Machine-learning estimates, not calculations

crystal & space group & system & functional & remark & result \\
\hline
wurtzite GaN & - & P atom occupying a N site beside a Mo atom occupying a Ga site & ML-HSE06 & - & association energy for Mo_Ga(+3) + P_N(0) → Mo_Ga–P_N(+3) 0.26 eV \\
α-quartz SiO2 & P3221 & Sr replacing a Si atom paired with a vacancy on the Si site & ML-predicted HSE06 & shallow levels aren't counted & -2/-3 charge-state transition energy above the VBM 5.42 eV \\
WC-type TaN & - & Mn_N with a neighbouring V_N & estimated r2SCAN & - & migration energy 4.69 eV \\
silicon & - & 1NN complex of the Zn_Si substitutional defect with an interstitial Cl atom & ML-estimated HSE06 & - & energy released by the reaction Zn_Si(0) + Cl_i(+1) → Zn_Si–Cl_i(+1) 1.24 eV \\
4H-SiC & - & substitutional F on the C sublattice next to Sc substituting for C & ML-predicted HSE06 & - & binding energy (positive if they attract) (between neutral defects) 3.26 eV \\
La2O3 & P-3m1 & Ta_i, q = +1, hexagonal & ML-HSE06 & - & energy barrier for diffusion (excluding formation) 1.42 eV \\
cubic diamond (C) & - & single Cu interstitial in the first coordination shell of In occupying one C site & ML-predicted HSE06 & - & binding energy of the pair in charge state -1 0.42 eV \\
wurtzite ZnO & P63mc & nearest-neighbour pair of Ag occupying one Zn site and Cu at a site normally held by Zn & estimated HSE06 & - & binding energy (attraction positive) for Ag_Zn(-1) + Cu_Zn(0) → Ag_Zn–Cu_Zn(-1) 0.19 eV \\
rutile SnO2 & - & complex of Si at a Sn site and an Y_Sn substitution & ML-HSE06 & - & binding energy for Si_Sn(+1) + Y_Sn(0) → Si_Sn–Y_Sn(+1) 0.95 eV \\
rhombohedral LaAlO3 & - & Si_i in charge state +4 & ML-r2SCAN & - & migration barrier 2.14 eV \\
wurtzite AlN & - & Sc_Al substitution paired with a Si_N substitution & ML-predicted HSE06 & - & binding energy (attraction positive) for Sc_Al(0) + Si_N(+2) → Sc_Al–Si_N(+2) 0.61 eV \\
SiGe, ordered as zinc blende (the real alloy is random) & - & nitrogen atom at an interstitial site beside boron replacing a germanium atom & ML-estimated HSE06 & - & pair binding energy for a Fermi level at the valence band's top 1.05 eV \\
α-Al2O3 & - & Ba on Al's site next to Ti on Al's site & estimated HSE06 & shallow levels aren't counted & transition level above valence band (+1/0) 1.15 eV \\
rhombohedral LiTaO3 & - & interstitial N, q = -1 & ML-estimated r2SCAN & - & long-range migration barrier 1.08 eV \\
monoclinic Ga2O3 & - & 1NN complex of Mg at a site normally held by Ga with the W-on-Ga substitution & ML-estimated HSE06 & - & charge-neutral pair binding energy 3.22 eV \\
Hf0.5Zr0.5O2 in hafnia's polar orthorhombic form, with Hf and Zr in alternate (001) planes & - & complex of a lanthanum atom occupying a hafnium site and substitutional scandium on the hafnium sublattice & ML-HSE06 & shallow levels aren't counted & transition level for +1/0 relative to the VBM 0.66 eV \\
bixbyite Sc2O3 & - & Ta atom at an interstitial site in the +5 charge state & estimated r2SCAN & - & migration energy 2.34 eV \\
monoclinic ZrO2 & - & nearest-neighbor pair of molybdenum in place of one zirconium atom and lanthanum in place of one zirconium atom & ML-estimated HSE06 & - & neutral-state association energy 2.9 eV \\
HfSiO4 & - & +1 state of interstitially diffusing Sb, zircon-type & ML-estimated r2SCAN & - & rate-limiting migration barrier 0.58 eV \\
monoclinic HfO2 & - & Al on Hf's site next to Li on Hf's site & ML-estimated HSE06 & - & pair binding energy (Al_Hf(0) + Li_Hf(+1) → Al_Hf–Li_Hf(+1)) 1.22 eV \\
bixbyite Y2O3 & - & mobile interstitial S carrying total charge 0 & surrogate HSE06 & - & diffusion barrier 1.31 eV \\
zinc-blende GaAs & - & interstitial Ni paired with interstitial H at nearest-neighbour distance & ML-estimated HSE06 & shallow levels aren't counted & +1/-1 thermodynamic level (from VBM) 0.82 eV \\
bixbyite In2O3 & - & Sc atom occupying an In site beside substitutional Ga on the In sublattice & estimated HSE06 & - & fixed-charge binding energy for Ga_In(0) + Sc_In(0) → Ga_In–Sc_In(0) -0.01 eV \\
AlAs & F-43m & interstitial Ta atoms, q = +2, zinc-blende & surrogate r2SCAN & - & migration enthalpy 2.02 eV \\